All values below are estimates from a machine-learned model of what the named method would give, not calculations or measurements. Some random noise has been added.

The binding energy (positive if they attract) (between neutral defects) that surrogate HSE assigns to interstitial Mn next to interstitial S in diamond cubic Si (Fd-3m) is 0.96 eV.
Surrogate HSE association energy for neutral defects (energy released on pairing) for the H$_{Si}$–Na$_{i}$ complex in elemental silicon-I: about 2.1 eV.
The entry for lithium at an interstitial site adjacent to a sulfur atom occupying an oxygen lattice site in B4 ZnO records the surrogate HSE binding energy (positive if they attract) (between neutral defects) as about 0.1 eV.
The surrogate HSE data give the overall cluster binding energy (all species neutral, positive when more stable than the fully separated parts) for a vacancy decorated with two Zn and two Be on adjacent substitutional sites in diamond cubic Si (Fd-3m) as 6.6 eV.
Based on surrogate r2SCAN+rVV10, the relaxed separation work for the CoAl(110)-on-Ta-terminated tungsten carbide-type TaN(10-11) interface carrying B at 12.2 atoms per nm² (remark: this method has passed no lab check, and failed one on pairs that react) is estimated at 4.6 J/m².
For an interface between a-Zr<sub>0.7</sub>La<sub>0.3</sub>O<sub>1.85</sub> and Si(001) containing Sb on a host lattice site (remark: an idealized interface; a learned potential made the glass), surrogate r²SCAN gives the interfacial segregation energy (energy at the preferred interface site, taking the semiconductor interior as zero) as -0.8 eV.
Our surrogate HSE estimate of the association energy for neutral pair from neutral constituents (positive if bound) for Nb on Ga's site next to interstitial Cu in CuAu-I ordered InGaAs2 (P-4m2, an ordered alloy) is 1.1 eV.
Property: association energy (neutral defects, isolated defects minus complex); system: yttrium incorporated on the gallium sublattice adjacent to the gallium vacancy in CuAu-I ordered In0.5Ga0.5As (long-range-ordered alloy); surrogate HSE value: -0.19 eV.
Next is a single C atom replacing Si at the Gd/SiGe(001) interface (remark: an idealized interface), where surrogate r²SCAN puts the interfacial segregation energy (energy at the preferred interface site, taking the semiconductor interior as zero) at -2.55 eV.
The surrogate r2SCAN+rVV10 result for the relaxed separation energy per unit area of TiN(001) on polar orthorhombic hafnia-type ZrO<sub>2</sub>(210) with 4.3e14 atoms/cm² of C where the two meet (remark: this method failed a lab check: a work of adhesion's change between two substrates) is about 1.0 J/m².
The predicted best-site segregation energy for one B atom in an interstitial position where PtGe<sub>2</sub> (CaCl2 type) meets Si(110) (remark: an idealized interface), using surrogate r²SCAN, is -3.3 eV.
The surrogate HSE number for the binding energy (positive if they attract) (between neutral defects) of an Y dopant on an Al site paired with a Zn interstitial in theta-aluminium oxide is 0.4 eV.
With exchange and correlation described by surrogate r²SCAN, the interface segregation energy for an interface between a-CaO and Si(001) containing a single Ag interstitial (remark: an idealized interface; a learned potential made the glass) is -0.99 eV.
